crystalline AgPb–a-HfO2 interface; ML-DFT-r2SCAN (remark: a learned potential made the glass; this method failed a lab check); effective workfunction Φ_eff 4.14 eV
hexagonal MoO3 (space group #193); ML-DFT-HSE06; electronic dielectric constant 5.74
CaTiO3 (010)/InPO4 (011) junction; ML-r²SCAN+rVV10 with HSE06 band edges; valence band offset ΔEv (positive if lower in InPO4) 0.74 eV
tetragonal Sr3Co2 (space group #127); ML-DFT-r2SCAN; formation energy per atom 0.22 eV/atom
KBa4HoS4 (space group Pban), neutral S vacancy, S-rich; ML-DFT-r2SCAN; E_form 5.26 eV
monoclinic CuAl3O5 (010) (space group #8); an ML model of the study of adsorption in HSE06+D4 (starting from r²SCAN's structures); ΔE_H* (HSE06+D4) 0.27 eV
amorphous As27Ga19Ge14Te26S14; ML-r²SCAN+D3 (remark: a learned potential made the glass); formation energy -0.16 eV/atom
triclinic PbCo6F14 (space group #2); ML-r²SCAN+U+rVV10; bulk elastic modulus 89 GPa
junction between Si0.9375Ge0.03125Sn0.03125 and SiGe (53.125% Ge) grown on Si0.25Ge0.75(001); ML-HSE06 with spin–orbit coupling (remark: this method failed a lab check); valence band offset ΔEv (positive if lower in Si0.46875Ge0.53125) -0.21 eV
ZnCdAg4Ge2Te4Se4 (space group Fmm2); ML-r²SCAN and r²SCAN+rVV10; static dielectric constant κ 13.5
zircon-type TaBO4 (101); ML-RPBE; adsorption energy of atomic hydrogen at the GGA-RPBE level 0.93 eV
triclinic Ba8ScCr7F40 (space group #1); ML-r²SCAN+U; average electron effective mass 21.5 mₑ
Al3CdSiS4N7 (space group P3), (10-10) surface; ML-r²SCAN+rVV10; VBM depth below vacuum 5.51 eV
triclinic Cu2BeSiSe4 (space group #1), at T = 300 K; ML-DFT-r2SCAN; κL (isotopically pure) 6.6 W m-1 K-1
junction between SiGe (6.25% Ge) and Al0.3125Ga0.6875As0.75Sb0.25 grown on Si0.5Ge0.5(001); ML-HSE06 with spin–orbit coupling (remark: this method failed a lab check); conduction band offset ΔEc (positive if lower in Si0.9375Ge0.0625) 0.66 eV
Cs3Sc2Cd3InSe9 (space group Cmcm); ML-vdW-DF3-opt2; predicted energy gap 1.44 eV
orthorhombic RuNi2Ge3 (031) (space group #62); ML-DFT-PBEsol; surface energy per unit area 1.73 J m⁻²
monoclinic PbVO4F (space group #12); ML-DFT-r2SCAN; predicted energy gap 2.30 eV
38.9In2O3–61.1GeO2 glass (mol%); ML-DFT-r2SCAN (remark: a learned potential made the glass); ε(0) 12.6
hexagonal C (space group #194), dilute substitutional O atom; ML-r²SCAN+rVV10; ΔH_sol (elemental solute reference) 3.23 eV
monoclinic Zn2YRuO6 (space group #14); ML-DFT-HSE06; electronic dielectric constant 5.55
Al6RhIr (space group Pm-3); ML-DFT-r2SCAN; ωp 3.96 eV
orthorhombic Y5AsTe5 (space group #71); ML-DFT-PBEsol; room-temperature resistivity 29.8 μΩ-cm
phosphorus in molybdenum at 550 K; ML-DFT-r2SCAN; ΔG_seg (bulk → GB) -1.82 eV
rhombohedral Lu6TeO12 (space group #148), neutral missing Te atom, Te-rich chemical potentials; ML-DFT-r2SCAN; E_form 11.43 eV
monoclinic Sr2Zn2As3 (space group #12), Si-on-As substitution; ML-r²SCAN with HSE06 band edges (remark: further charges may be stable); acceptor ionization energy (-1/0) 0.06 eV
RaSrHfTiO6 (space group R3); ML-DFT-HSE06; formation energy per atom -3.29 eV/atom
rhombohedral Au21O24N5 (space group #155); ML-DFT-HSE06; formation energy per atom 0.03 eV/atom
orthorhombic Sr4SbS2 (space group #63); ML-r²SCAN+rVV10; formation energy per atom -1.82 eV/atom
CaNb2O4 (100)/Ca4As2O (001); ML-r²SCAN+rVV10 (remark: this method failed a lab check); interfacial work of separation 1.09 J m⁻²
tetragonal BaPd2GeSb (001) (space group #129); ML-DFT-r2SCAN; vacuum work function 2.84 eV
Gd on top of AlN (10-10); ML-r²SCAN with HSE06 band edges (remark: this method failed a lab check; 4f levels left out); n-type Schottky barrier 2.31 eV